Cs3NaPuVHgBr12 (P-1) / ML-r²SCAN+U+rVV10 / hole eff. mass: 9.5 m₀
(100) In2LiO4 surface (Fmmm, orthorhombic) / ML-r2SCAN meta-GGA / surface formation energy: 0.77 J/m^2
Cs2PbCl6 (Fm-3m) / ML-r²SCAN and r²SCAN+rVV10 / high-frequency dielectric constant ε∞: 3.13
ZrH2(101) [I4/mmm]/WS2(0001) [P63/mmc] contact / ML-r²SCAN+rVV10 with HSE06 band edges (remark: this method failed a lab check) / electron barrier height: 0.40 eV
Ta3B2(100) [P4/mbm]/Si3Ge(210) [P-4m2] [diamond structure (310)] contact / ML-r²SCAN+rVV10 with HSE06 band edges (remark: this method failed a lab check) / electron barrier height: 0.41 eV
amorphous 26.5Sc2O3–25.7La2O3–24.8Al2O3–23TeO2 (mol%) / ML-r2SCAN meta-GGA (remark: a learned potential made the glass) / formation energy per atom: -3.17 eV/atom
Al2Mg2O5 (P-1, triclinic) / ML-r2SCAN meta-GGA / ε∞ (r2SCAN): 2.92
Ti3B3H2Pb2 (Cmc21, orthorhombic) / ML-r2SCAN meta-GGA / enthalpy of formation: -0.53 eV/atom
amorphous 47.3ZrO2–20.6La2O3–16Bi2O3–16Al2O3 (mol%) / ML-r²SCAN+rVV10 (remark: a learned potential made the glass) / modulus of elasticity in tension: 88 GPa
Ti3B4(001) [Immm]/MoS2(0001) [P63/mmc] contact, coincidence cell 2 / ML-r²SCAN+rVV10 with HSE06 band edges (remark: this method failed a lab check) / electron barrier height: 0.52 eV
diamond(111) with a NbIr overlayer / ML-r²SCAN with HSE06 band edges (remark: this method failed a lab check) / electron barrier height: 4.14 eV
1L BiOCl in contact with In(001) / ML-r²SCAN+rVV10 with HSE06 band edges (remark: this method failed a lab check) / electron barrier height: -0.29 eV
BaCuSe2O6 (P21/c, monoclinic) / ML-r2SCAN meta-GGA / electron effective mass m*: 23.9 m₀
amorphous 91.9HfO2–4.3Ta2O5–3.8La2O3 (mol%) / ML-r²SCAN+rVV10 (remark: a learned potential made the glass) / modulus of elasticity in tension: 140 GPa
ZnV3Nb2TiCa3O17 (P21/c, monoclinic) / ML-r²SCAN+U / bulk modulus B: 187 GPa
Co2FeGa(111) [Fm-3m]/RuAs2(010) [Pnnm] contact / ML-r²SCAN+rVV10 with HSE06 band edges (remark: this method failed a lab check) / electron barrier height: -0.01 eV